P4/mmm MnPt(110) on F-43m InP(100) was studied in ML-r²SCAN+rVV10 (remark: this method failed a lab check), where its work of separation W_sep equals 2.40 J m⁻². Within ML-r²SCAN+D3, amorphous As42Sb8Se50 (remark: a learned potential made the glass) is found to have an E_form of -0.02 eV/atom. Within ML-r2SCAN, Na2NiTcO4 (I-4) is found to have a mh* of 6.6 m_0. amorphous HfLaAlSiOx (Hf:La:Al:Si = 41:36:17:6) was studied in ML-r²SCAN with HSE06's shift (remark: a learned potential made the glass; this method failed a lab check), where its predicted Tauc-plot optical bandgap equals 5.64 eV. the LaScO3/Ca0.5Sr0.5ZrO3 interface, coherently strained to (001)-oriented KTaO3 was studied in an ML model of a dielectric-dependent hybrid with spin–orbit coupling (remark: this method failed a lab check), where its conduction band lineup (Sr0.5Ca0.5ZrO3 measured from LaScO3) equals -0.77 eV. Within ML-r²SCAN+rVV10, 1L HfSe2/NbSe2 is found to have an unrelaxed work of separation W_sep of 0.26 J m⁻². Within ML-r²SCAN+rVV10, amorphous GaInPZnOx (Ga:In:P:Zn = 63:15:14:8) (remark: a learned potential made the glass) is found to have a mass density ρm of 5.01 g/cc. Within ML-r²SCAN+rVV10, cubic Na2PRb (Fm-3m) is found to have a me* of 0.180 m_0. Within ML-r2SCAN, rhombohedral Ba2CuO8P2 (R-3m) is found to have an optical permittivity ε_opt of 3.13. Within ML-r²SCAN+rVV10 with HSE06 band edges, monolayer GaSe on TiN(100) (remark: this method failed a lab check) is found to have a barrier height ΦBn of 0.26 eV. LiTl3Pb2F8 (P-3m1) was studied in ML-r²SCAN+U+rVV10, where its me* equals 0.65 m_0. Within ML-r2SCAN, BaMg3TaN4 (Fmmm) is found to have a predicted band gap of 0.00 eV. monoclinic SrAl2Si2O8 (strontium aluminosilicate) (C2/c) was studied in ML-r²SCANh, where its static relative permittivity equals 7.3. Within ML-r²SCAN+U+rVV10, orthorhombic GeHgNiO4 (Fmmm) is found to have a predicted band gap of 1.09 eV. Within ML-r²SCAN+rVV10 with HSE06 band edges, a Pd2Si(11-21) contact on CaB2O4(101) (remark: this method failed a lab check) is found to have a barrier height ΦBn of 3.03 eV. Ni2ZnTeO6 (R3) (at 300 K) was studied in ML-r2SCAN, where its isotopically pure lattice thermal conductivity equals 7.5 W m-1 K-1. Within ML-r2SCAN, monoclinic CrH18I7N6 (C2/m) (at 300 K) is found to have an isotopically pure lattice thermal conductivity of 1.11 W m-1 K-1. tetragonal Ga3MgSc2 (P4/mmm) was studied in ML-r2SCAN, where its ħω_p equals 4.52 eV. A (10-11) slab of rhombohedral As4Cu3Te4 (R-3m) was studied in ML-r²SCAN+rVV10, where its work function Φ equals 4.87 eV. The (021) surface of Re4GeAs7Ir4 (P21) was studied in ML-r2SCAN, where its γ_surf equals 1.50 J m⁻². monoclinic CaO5Si2 (C2/c) was studied in ML-r2SCAN, where its mh* equals 3.02 m_0. A (110) slab of tetragonal CuGaHg2Se4 (I-4) was studied in ML-r²SCAN+rVV10, where its γ_surf equals 0.47 J m⁻². amorphous As–Sb–Te (36 at.% As, 29 at.% Sb and 35 at.% Te) was studied in ML-r²SCAN+D3 (remark: a learned potential made the glass), where its predicted band gap (tail states excluded) equals 0.99 eV. Within ML-r²SCAN+U, trigonal CuFe2LuO4 (P-3m1) is found to have a predicted band gap of 1.92 eV.